Predictions of a model fitted to DFT for known or invented materials (not simulated directly)

Q: What does ML-r²SCAN give for AcWN3 (space group R3c)?
A: The electronic dielectric constant is 11.0.

Q: What does ML-r2SCANh give for Cu8SbN7 (space group F-43m) (remark: without LO-TO splitting)?
A: The highest-frequency Γ mode without LO–TO splitting is 722 cm^-1.

Q: What does ML-r2SCAN+U give for FeMgLi₂O₄ (space group C222₁)?
A: The G-modulus is 85 GPa.

Task: estimate the ML-r2SCAN+rVV10 with HSE06 band edges result for CaAgP (101̄2) (P6₃/mmc) covered by Ag₂F (101̄0) (remark: this method failed a lab check).
Answer: electron barrier height 1.15 eV

Task: estimate the ML-r2SCAN+rVV10 with HSE06 band edges result for V₂O₅ (001) covered by TiSi₂ (010) (Cmcm) (remark: this method failed a lab check).
Answer: electron barrier height 0.24 eV

Q: What does ML-r²SCAN give for the (213̄0) face of MoTaCaNaO₆ (space group P6₃mc)?
A: The surface formation energy is 1.18 J/m².

Q: What does ML-r²SCAN give for AcBN2 (space group P-1)?
A: The total (electronic + ionic) dielectric constant is 20.7.

Task: estimate the ML-r2SCAN+rVV10 with HSE06 band edges result for 1L-WSSe (Se side down) in contact with Y (101̄0) (remark: this method failed a lab check).
Answer: electron barrier height 0.72 eV

Q: What does an ML model of a dielectric-dependent hybrid+SOC give for the KTa₀.₂₅Nb₀.₇₅O₃–Ba₀.₅Sr₀.₅Hf₀.₂₅Ti₀.₇₅O₃ heterointerface, coherently strained to (001)-oriented SrTiO₃ (remark: this method failed a lab check)?
A: The conduction band offset ΔEc (positive if lower in KTa₀.₂₅Nb₀.₇₅O₃) is 0.61 eV.

Q: What does ML-HSE give for amorphous Ge₂₂Te₆₇Cs₁₁ (remark: a learned potential made the glass)?
A: The predicted band gap excluding tail states is 1.40 eV.

Task: estimate the ML-r²SCAN result for the (010) face of CdNa₂SiSe₄ (space group Pc) (from the bulk band edges).
Answer: ionization energy 5.72 eV

Q: What does ML-r2SCAN+D3 give for amorphous Ga₂₉S₇₁ (remark: a learned potential made the glass)?
A: The predicted band gap excluding tail states is 1.87 eV.

Task: estimate the ML-r2SCAN, quasi-harmonic to first order result for Re₆Ra₄O₁₉ (space group I23).
Answer: r²SCAN orientation-averaged coefficient of linear thermal expansion at 300 K 5.2 ppm/K

Task: estimate the ML-r2SCAN+U+rVV10 result for the (101) face of CaTlRbBr₄ (space group I4mm).
Answer: ionization energy 6.40 eV

Q: What does ML-r²SCAN give for SiO₂/HfO₂ (amorphous, oxide dipole layer with Gd/Sn = 75/25) (remark: a learned potential made the glass; this method failed a lab check; the HfO2 is largely crystalline)?
A: The threshold voltage shift is -0.359 V.

Task: estimate the ML-GGA-PBEsol result for the (130) face of GaAu₂ (space group Cmc2₁).
Answer: electron work function 4.78 eV

Task: estimate the ML-r2SCAN with HSE06 band edges result for CoZn13 on diamond(001) (remark: this method failed a lab check).
Answer: electron barrier height 4.72 eV

Q: What does ML-r2SCAN+rVV10 give for the (10-10) surface of SrLa4Hf5Sb6Pd2 (space group P-62m)?
A: The electron work function is 3.78 eV.

Q: What does ML-HSE give for the H(Se) defect in indium monoselenide (InSe) (space group R3m) (remark: further charges may be stable)?
A: The (0/1+) CTL above the VBM is 0.56 eV.

Q: What does an ML model of the study of adsorption in HSE06 (starting from r2SCAN's structures) give for the (001) surface of UZr3N4 (space group P2/c)?
A: The Ead of F using HSE06 is -2.37 eV.

Q: What does ML-r²SCAN give for the Ni₂Ga₃–β-Ga₂O₃ (001) interface?
A: The specific interfacial energy is 1.53 J/m².

Task: estimate the ML-r²SCAN result for BiLaCaBaO₆ (space group P4₂/nnm).
Answer: formation enthalpy -2.60 eV per atom

Task: estimate the ML-r²SCAN result for the (112̄6) face of Rh₄CrGe₂ (space group R3̄m).
Answer: electron work function 4.50 eV

Q: What does ML-r²SCAN give for Ba4Cu3Mg (space group Pmm2)?
A: The predicted bandgap is 0.00 eV.

Task: estimate the ML-r2SCAN+rVV10 with HSE06 band edges result for I-42d SiO2(001) on R-3m NaLuS2(10-14).
Answer: valence band offset ΔEv (positive if lower in NaLuS₂) -3.17 eV

Q: What does ML-r2SCAN0 give for Ba₃GeO₅ (space group P4/ncc)?
A: The electronic dielectric constant is 3.27.

Task: estimate the ML-r2SCAN+rVV10 with HSE06 band edges result for Cd (0001) in contact with fluorite-structured ThO₂ (110).
Answer: electron barrier height 2.90 eV

Task: estimate the ML-r2SCAN+rVV10 result for KC2P2O6F6 (space group P-1) (remark: without LO-TO splitting).
Answer: highest-frequency Γ mode without LO–TO splitting 1307 cm^-1

Task: estimate the ML-r²SCAN result for amorphous Ni₄₂Ta₅₈ (remark: a learned potential made the glass).
Answer: ρ 14.43 g cm⁻³

Q: What does ML-HSE06+SOC give for the InGaSb (31.25% In)–In₀.₈₇₅Ga₀.₁₂₅As₀.₆₈₇₅Sb₀.₃₁₂₅ heterointerface, coherently strained to (001)-oriented InAs (remark: this method failed a lab check)?
A: The valence band offset ΔEv (positive if lower in In₀.₈₇₅Ga₀.₁₂₅As₀.₆₈₇₅Sb₀.₃₁₂₅) is 0.40 eV.

Task: estimate the ML-r²SCAN result for Rh₅Sr₂As₄ (space group Fmmm).
Answer: G-modulus 43.6 GPa

Q: What does ML-r²SCAN give for the (100) face of calcium selenite (CaSeO₃) (space group P2₁/c)?
A: The ionization energy is 6.21 eV.